Estimated by a model fitted to DFT

{"formula": "baddeleyite (zirconium(IV) oxide)", "case": "complex of a substitutional barium impurity at the zirconium site and a cobalt interstitial defect", "xc": "surrogate HSE06", "remark": "shallow levels aren't counted", "transition level ε(1-/0) measured from the VBM [eV]": 3.1}